Approximate values from a learned model for materials that may not exist (not calculations)

We ran ML-r²SCAN on amorphous As45Se55 (remark: a learned potential made the glass) and found that its static dielectric constant is 11.4.
When vanadium diffusing interstitially in triclinic nickel vanadium oxide Ni3V2O6 (space group P-1, #2) (ion charge: 2, path: the easiest) is calculated with ML-HSE06 on a learned potential's paths, the migration barrier is 1.39 eV.
When AlRuAsO6 (space group P2/m) is calculated with ML-HSE06, the electronic permittivity is 5.35.
When a neutral S vacancy in AgInVS4 (space group P-1) (S-rich) is calculated with ML-r²SCAN, the formation energy is 1.49 eV.
We ran ML-r2SCAN on a learned potential's paths on Sn vacancy migration in trigonal Ti-Ta-Sn compound Ti3TaSn2 (space group P-3m1, #164) (path: the easiest) and found that its migration barrier is 1.38 eV.
We ran ML-r2SCAN+rVV10 on As and P on each other's sites in cubic ordered AlP0.25As0.75 (space group P-43m, #215) (charge: 0) and found that its energy to exchange two nearby atoms is -0.05 eV.
We ran ML-r2SCAN+rVV10 on cubic holmium zinc sulfide Ho2ZnS4 (space group Fd-3m, #227) (remark: without LO-TO splitting) and found that its highest zone-center phonon is 342 cm-1.
We ran ML-r²SCAN on Y2Zn3Ga (space group Pmm2) and found that its estimated band gap is 0.00 eV.
We ran ML-r²SCAN on triclinic thallium metavanadate (TlVO3) (space group P-1, #2) and found that its shear modulus is 11.3 GPa.
We ran ML-r²SCAN on the crystalline NbAlN2/amorphous HfO2 interface, with 2 O/nm² at the interface (remark: a learned potential made the glass) and found that its unrelaxed work of separation is 4.08 J/m².
We ran ML-r2SCAN with HSE06's shift on amorphous Al16Se84 (remark: a learned potential made the glass; this method failed a lab check) and found that its estimated Tauc gap is 1.42 eV.
When 1L WSe2 supported on MoSi2(110) is calculated with ML-r2SCAN+rVV10, the unrelaxed work of separation is 0.63 J/m².
We ran ML-r2SCAN with hybrid band edges on the 4H-SiC/amorphous Zr0.9Nb0.1O1.49N0.37 interface (remark: a learned potential made the glass; this method failed a lab check) and found that its electron barrier is -0.36 eV.
We ran ML-r2SCAN+rVV10 with HSE06 band edges on CaF2(110) covered by Co2FeAl(110) (remark: this method failed a lab check) and found that its electron barrier is 3.44 eV.
When a (001)-oriented tetragonal Fe-In-Au compound Fe6InAu surface (space group P4/mmm, #123) is calculated with ML-r²SCAN, the work function is 4.32 eV.
When the (112) surface of Sc2CdO2 (space group I4/mmm) is calculated with ML-r²SCAN, the work function is 3.17 eV.
We ran ML-r²SCAN on a dilute Zn solute in body-centered cubic niobium and found that its heat of solution from its element is -0.06 eV.
When a (11-1)-oriented monoclinic La2OS2 surface (space group P21/c, #14) (from the bulk band edges) is calculated with ML-r²SCAN, the ionization potential is 5.35 eV.
When amorphous SiO2/HfO2 with a mixed-oxide dipole layer (50% Mg, 50% Pm) is calculated with ML-r²SCAN (remark: a learned potential made the glass; this method failed a lab check; the HfO2 is largely crystalline), the threshold shift is -0.460 V.
When RbMoSbO6 (space group P41) (temperature: 300) is calculated with ML-r²SCAN, the mean lattice thermal conductivity with one isotope of each element at 300 K by the Boltzmann equation in r2SCAN is 1.45 W/(m K).
We ran ML-HSE06 on monoclinic potassium cerium manganese oxide K2CeMnO4 (space group P2/m, #10) and found that its electronic permittivity is 3.71.
When orthorhombic Sc2SiO4(OH)2 (space group Pna21, #33) is calculated with ML-HSE06, the estimated band gap is 6.56 eV.
We ran ML-r2SCAN+rVV10 on I4/mmm Rb2HgO2(001) on Pm-3m BaSnO3(110), fit 4 (remark: this method failed a lab check) and found that its work of separation is 0.31 J/m².
We ran ML-r2SCAN+rVV10 on triclinic LiCr2O4Br5 (space group P-1, #2) (temperature: 300) and found that its mean lattice thermal conductivity with one isotope of each element at 300 K by the Boltzmann equation in r2SCAN is 0.74 W/(m K).